Estimates for ideal, clean interfaces

ML-predicted r2SCAN+rVV10 predicts that Ti2AlN(0001) [P63/mmc] on top of K(110) [Im-3m] has a work of separation of 1 J/m^2.
ML-predicted r2SCAN+rVV10 predicts that HoS(100) [Fm-3m] on top of SrTl(110) [Pm-3m] has a work of separation of 1.1 J/m^2.
ML-predicted r2SCAN+rVV10 predicts that R-3m CuRhO2(10-14) on F-43m ScNiBi(110) has a work of separation of 2.6 J/m^2.
ML-predicted r2SCAN+rVV10 gives TiAlN2(001) [P4/mmm] [rock salt (100)] on top of YCo5(10-10) [P6/mmm] a work of separation of 3.4 J/m^2.
ML-predicted r2SCAN+rVV10 predicts that Rh(110) [Fm-3m] on top of CaSnF6(11-20) [R-3] (remark: this method failed a lab check: work of separation) has a work of separation of 0.7 J/m^2.
ML-predicted r2SCAN+rVV10 predicts that Pm-3m ErMg(110) on Pm-3m BaMoO3(100) has a work of separation of 3.1 J/m^2.
ML-predicted r2SCAN+rVV10 gives BaNb4O6(100) [P4/mmm] on top of In(110) [I4/mmm] a work of separation of 1.6 J/m^2.
ML-predicted r2SCAN+rVV10 predicts that YZn(111) [Pm-3m] on top of ZrNi3(0001) [P63/mmc] has a work of separation of 3.6 J/m^2.
ML-predicted r2SCAN+rVV10 predicts that LaCuOS(102) [P4/nmm] on top of NaLuS2(10-14) [R-3m] has a work of separation of 1.1 J/m^2.
ML-predicted r2SCAN+rVV10 gives RbI(110) [Fm-3m] on top of Ca2Si(011) [Pnma] a work of separation of 0.5 J/m^2.
ML-predicted r2SCAN+rVV10 gives I4/mcm Co2B(211) on Pnma NiSi(001) a work of separation of 3.8 J/m^2.
ML-predicted r2SCAN+rVV10 predicts that Pm-3m RuAl(110) on P-421m AgYTe2(101) (remark: this method failed a lab check: work of separation) has a work of separation of 1.8 J/m^2.
ML-predicted r2SCAN+rVV10 gives Tl(0001) on wurtzite-type BeO(11−20) (remark: this method failed a lab check: a work of adhesion's change between two substrates) a work of separation of 0.4 J/m^2.
ML-predicted r2SCAN+rVV10 predicts that CdCl2(0001) [R-3m] on top of AgScSe2(10-10) [P-3m1] has a work of separation of 0.2 J/m^2.
ML-predicted r2SCAN+rVV10 gives YSi2(001) [I41/amd] on top of Sr2NBr(0001) [R-3m] (remark: this method failed a lab check: work of separation) a work of separation of 0.3 J/m^2.
ML-predicted r2SCAN+rVV10 gives Au(111) [Fm-3m] on top of ScNi2(111) [Fd-3m] a work of separation of 3.3 J/m^2.
ML-predicted r2SCAN+rVV10 predicts that Pt(100) [Fm-3m] on top of NaHoS2(10-14) [R-3m] (remark: this method failed a lab check: work of separation) has a work of separation of 1.8 J/m^2.
ML-predicted r2SCAN+rVV10 gives Pt(110) [Fm-3m] on top of Pm(0001) [P63/mmc] a work of separation of 4.9 J/m^2.
ML-predicted r2SCAN+rVV10 predicts that TiW(100) [Fd-3m] [bcc (100)] on top of YAg(111) [Pm-3m] has a work of separation of 2.6 J/m^2.
ML-predicted r2SCAN+rVV10 gives CoSn(20-21) [P6/mmm] on top of Mo3Ge(100) [Pm-3n] a work of separation of 3.5 J/m^2.
ML-predicted r2SCAN+rVV10 gives P-421c Pd4Se(110) on I41/a BaWO4(001) (remark: this method failed a lab check: work of separation) a work of separation of 0.8 J/m^2.
ML-predicted r2SCAN+rVV10 gives LuS(100) [Fm-3m] on top of GaN(110) [F-43m] (remark: this method failed a lab check: work of separation) a work of separation of 1.7 J/m^2.
ML-predicted r2SCAN+rVV10 gives HfN(100) [Fm-3m] on top of BaSnF6(10-10) [R-3] (remark: this method failed a lab check: work of separation) a work of separation of 2.3 J/m^2.
ML-predicted r2SCAN+rVV10 gives Au(100) [Fm-3m] on top of Ti3AlC(110) [Pm-3m] a work of separation of 4.4 J/m^2.